TlSnF₃ in R3m by ML-HSE06 with spin-orbit coupling where it matters, averaged at 300 K, over all directions => average hole effective mass (HSE06) 1.35 m0
KInSiS₄ in Cmcm by ML-r²SCAN+rVV10 => effective hole mass 1.29 m0
Ba₅Mo₂N₇ in P1̄ by ML-r²SCAN => effective hole mass 8.5 m0
KBeP in Immm by ML-HSE06 with spin-orbit coupling where it matters, averaged at 300 K, over all directions => average hole effective mass (HSE06) 0.52 m0
CsK₃Rb₁₆Sn₄P₁₂ in Pm by ML-r²SCAN+rVV10 => effective hole mass 4.4 m0
Rb2Ga2As2O in C2/m by ML-r²SCAN+rVV10 => effective hole mass 0.84 m0
SrTcF6 in P1 by ML-r²SCAN => effective hole mass 33 m0
MnInGaS₄ in Pmma by ML-r²SCAN => effective hole mass 1.48 m0
CsSb₂Br₇ in P1̄ by ML-r²SCAN+rVV10 => effective hole mass 3.6 m0
Sr₃Yb₂O₅Te in P4/mmm by ML-r²SCAN => effective hole mass 1.11 m0
Ra2GdNbO6 in Fm-3m by ML-r²SCAN => effective hole mass 2.24 m0
Rb(HF)₂(AsF₆) in C2/m by ML-r²SCAN => effective hole mass 17.9 m0